To the reader: each result here is what a machine-learned model estimates the named functional would give, not a calculation or measurement. Some random noise has been added.

If ML-estimated r2SCAN is used for an interstitial cobalt atom at the boundary between Ge(111) and a film of NiGe (MnP type) (remark: an idealized interface), the resulting segregation energy (negative when the best interface site is more stable than a site inside the semiconductor) is about -2.1 eV.
In this work, the binding energy (positive if they attract) (between neutral defects) for Na at the Ge position adjacent to a vacancy on the O sublattice in rutile germanium oxide at the ML-estimated HSE06 level is about 5.41 eV.
For the V3Ge/Ge(110) heterointerface hosting magnesium occupying one Ge site (remark: an idealized interface), we find the ML-estimated r2SCAN segregation energy (final minus initial energy as the dopant leaves the semiconductor interior for the best interface site) to be about -1.6 eV.
For the relaxed work of adhesion of the Au(001)/lithium metasilicate-type Li2SiO3(100) boundary decorated with hydrogen at an areal density of 7.0 nm^-2 (remark: this method failed a lab check: a work of adhesion's change between two substrates), ML-estimated r2SCAN+rVV10 yields about 0.6 J/m2.
Note on the RuAl(110)/tungsten carbide-type MoC(10-10) stack with a sheet density of 4.1e14 aluminum atoms per cm² between the layers (remark: not checked against measurements): work of separation after relaxation with ML-estimated r2SCAN is 1.90 J/m2.
The entry for an interstitial oxygen atom attached to a monovacancy with two P substituted in its first shell in germanium records the ML-estimated HSE06 interstitial binding energy (relative to the existing neutral cluster and a distant neutral interstitial, positive if bound) as about 2.01 eV.
ML-estimated HSE06 puts the trap binding energy (last interstitial only, all species neutral, positive if trapped) for the defect in diamond cubic Si (Fd-3m, No. 227) made by adding interstitial scandium to a dopant-vacancy complex of composition BV at 4.1 eV.
Result for a vacancy decorated with two P on adjacent substitutional sites in diamond cubic Si after capturing an interstitial chromium atom (remark: all defects neutral), ML-estimated HSE06 level, incremental interstitial binding energy: 2.7 eV.
For the Fe–In complex (Fe(Si)–In(Ge)) in zinc-blende SiGe (F-43m, no. 216, long-range-ordered alloy), ML-estimated HSE06 gives the pairing energy for neutral defects (isolated defects minus complex) as about 0.2 eV.
